Formula & Space group & Case & Theory & Remark & Transition level above valence band (0/-1) [eV] \\
\hline
monoclinic CuBaGe2P3 & P21/m & vacancy on the Cu sublattice & ML-HSE06 & further charges may be stable & 0.00 \\
BaCd3Te4 & I-42m & Te on Cd's site & ML-HSE06 & further charges may be stable & 1.14 \\